Machine-learning estimates for real and hypothetical materials.

At the ML-HSE06 level, a (0001) slab of CeCr(BO₃)₂ (space group R-3) (from the bulk band edges) shows an ionization potential (IP) of 5.0 eV. According to ML-r2SCAN, Br in Cu at 550 K has a Gibbs free energy of grain boundary segregation of -1.1 eV. At the ML-r2SCAN level, Mn₆PdGe₂ (space group P-62m) shows a compression modulus of 98 GPa. At the ML-r2SCAN+rVV10 level, Sc₃AsP₂ (space group Pnma) shows a formation enthalpy of -1.6 eV/atom. According to ML-r2SCAN+rVV10, EuBi₂ (space group I4/mmm) has a formation enthalpy of -0.7 eV/atom. According to ML-r2SCAN, a-ZrO₂ with a RhCr overlayer (remark: a learned potential made the glass; this method failed a lab check) has an effective workfunction Φ_eff of 4.3 eV. At the ML-r2SCAN level, a dilute Ti impurity in lanthanum (space group P6₃/mmc) shows a solution energy relative to the elemental solute of 0.8 eV. At the ML-HSE06 level, N substituting for Se in Na₂Cr₂SiSe₆ (space group C2/m) (remark: further charges may be stable) shows an acceptor level (0/-1) above Ev of 0.3 eV. At the ML-r2SCAN level, a-B₀.₆₄Ba₀.₁₉Si₀.₁₇O₁.₄₉ (remark: a learned potential made the glass) shows an εs of 6.4. At the ML-r2SCAN+D3 level, amorphous As31Si10Ge17S42 (remark: a learned potential made the glass) shows an estimated Eg excluding tail states of 1.8 eV. At the ML-r2SCAN+rVV10 level, the VTe₂/single-layer HfSe₂ contact shows an unrelaxed work of separation W_sep of 0.3 J/m2. At the ML-r2SCAN+rVV10 level, the cubic CuCl(100)/orthorhombic Mo₂C(111) interface (remark: this method failed a lab check) shows an ideal work of separation (W_sep) of 2.4 J/m2. At the ML-r2SCAN level, the (01-15) surface of Li5Sc5Te2Se3S5 (space group R3m) shows a γ_surf of 0.5 J/m2. At the ML-r2SCAN level, a (110) slab of yttrium pyrosilicate (space group C2/m) shows a γ_surf of 1.1 J/m2. According to ML-HSE06, Nd6Mg23 (space group Fm-3m) (remark: 4f levels left out) has an estimated E_gap of 0.0 eV. At the ML-r2SCAN+U level, a (11-1) slab of Ge₃Se₄O₁₀Cl₂ (space group C2/m) shows a γ_surf of 0.2 J/m2.